Estimated by a model fitted to DFT

4H-SiC (P63mc), one Cl atom in place of a host C atom in the first coordination shell of a single N atom replacing C by surrogate HSE06 (remark: shallow levels aren't counted) -> +3/+2 ionization level above the VBM 1.57 eV
monoclinic HfO2, extra Cr atom between lattice sites and interstitial O side by side by ML-predicted HSE06 (remark: shallow levels aren't counted) -> -1/-2 thermodynamic level (from VBM) 4.33 eV